Estimates for ideal, clean interfaces

formula	method	remark	work of separation [J/m²]
Ta (110) on YAlO₃ (001)	ML-r2SCAN+rVV10	this method failed a lab check: a work of adhesion's change between two substrates	2.12
NdZn (100) on top of LuS (100)	ML-r2SCAN+rVV10	-	2.02
FeNi (001) on top of HfS₃ (001)	ML-r2SCAN+rVV10	this method failed a lab check: work of separation	2.6
SnO₂ (110) on top of cubic CdSe (110)	ML-r2SCAN+rVV10	-	0.52
SrPd₅ (0001) on top of Ta₂N (11-2-1)	ML-r2SCAN+rVV10	-	4.2
Ag(111) on IrO2(101) (rutile structure)	ML-r2SCAN+rVV10	this method has passed no lab check, and failed one on pairs that react	1.48
Pbcn Mo2C(010) on Pbcn V2C(110)	ML-r2SCAN+rVV10	-	5.45
TaO₂ (101) on top of As (0001)	ML-r2SCAN+rVV10	-	0.69
Sr (001) on HfC (110)	ML-r2SCAN+rVV10	this method has passed no lab check, and failed one on pairs that react	2.44
Pt₂Si₃ (0001) on top of Cu₃Au (111)	ML-r2SCAN+rVV10	-	2.47
P42/mnm MoO2(100) on Pm-3m ZrRu(100)	ML-r2SCAN+rVV10	-	3.63
MoSi₂ (110) on top of Ca₄P₂O (101)	ML-r2SCAN+rVV10	this method failed a lab check: work of separation	1.47
NbPd₃ (001) on top of GaP (110)	ML-r2SCAN+rVV10	this method failed a lab check: work of separation	3
YGe (001) on top of BaCO₃ (001)	ML-r2SCAN+rVV10	this method failed a lab check: work of separation	1.08
ZrRh₃ (100) on top of AuZn (111)	ML-r2SCAN+rVV10	-	3.82
Nb (110) on top of RuP₂ (101)	ML-r2SCAN+rVV10	this method failed a lab check: work of separation	4.4